Estimates, from a fitted model

For each compound: ML-estimated direct gap [electron volts]; ML-estimated Debye temperature [K]; ML-estimated melting temperature [K]; ML-estimated energy gap [electron-volts]
Ag2SiSe3 = 1.97 178 934 1.9
NdY3S6 = 2.11 310 1875 2.3
BaN = 0.78 191 1139 0.58
Cs2AgBiI4.1Br1.9 = 2.13 122 803 2.0
Na2PtBr3.28Cl0.72 (#123) = 2.64 151 704 1.8
BaY2O4 = 5.19 427 2384 5.2
Cl10N3Pt2SbSe (#62) = 2.58 133 428 2.1
CuCd2InS4 = 1.80 241 1382 1.6